## BeAg2SiSe3O (space group Cm), neutral Ag vacancy defect, Ag-rich conditions
ML-DFT (r2SCAN) results
defect formation energy: 0.28 eV

## lutetium chromium telluride (LuCrTe3) (space group C2/m)
ML-HSE06+D3 results
predicted band gap: 0.09 eV

## Li6NBr3 (space group Ibca), Y on Li's site
an ML model of the study of a defect (r2SCAN, against HSE06's band edges, with one trapped carrier's self-interaction removed) results
remark: further charges may be stable
defect's formation energy in mid-gap, under the growth that favours it: 1.26 eV

## Y3Ag4AsS8 (space group R-3m), S migration by the vacancy mechanism, charge: -2, path: the easiest
ML-r2SCAN on a learned potential's paths results
migration barrier: 0.59 eV